Calculated results with some random noise added

With approximate DFT-HSE06, we obtain for a Nb–Zr defect pair (Nb<sub>Hf</sub>–Zr<sub>Hf</sub>) in m-HfO<sub>2</sub> a binding energy (positive if they attract) (Fermi level at the conduction band's bottom) of 0.24 eV.
Calculations on an As–Mg defect pair (As<sub>Si</sub>–Mg<sub>Si</sub>) in 4H-SiC (space group P6<sub>3</sub>mc) with approximate DFT-HSE06 yield a binding energy (positive if they attract) (Fermi level at the conduction band's bottom) of 0.86 eV.
With approximate DFT-HSE06, we obtain for Sb on Si's site next to interstitial C in diamond cubic Si (space group Fd-3m) a binding energy (positive if they attract) (Fermi level at the valence band's top) of 0.17 eV.
Calculations on a C–Cd defect pair (C<sub>Ga</sub>–Cd<sub>Ga</sub>) in alpha-GaN with approximate DFT-HSE06 yield a binding energy (positive if they attract) (Fermi level at mid-gap) of 0.66 eV.